Machine-learning estimates for known or invented materials (not calculations):

Calculations on Sr₅Ge₉Mo₃P₁₈ (#52) with ML-r2SCAN+rVV10 yield a band gap pressure coefficient of -13 meV/GPa.
Calculations on Gd₆TcO₁₂ (#28) with ML-r²SCAN yield a Frohlich constant for electrons of 5.4.
With ML-r2SCAN+U, we obtain for titanium(IV) pyrophosphate (#43) (300 K) a lattice thermal conductivity along [001] of 2.92 W/m·K.
With ML-r²SCAN, we obtain for Sr₆Ca₄TiAl₆O₂₁ (#99) a maximum IR mode intensity of 5174 km/mol.